{"formula": "Ta10Ge6B", "sg": "P-31m", "xc": "ML-PBEsol", "resistivity ρ at 300 K [micro-ohm cm]": 49}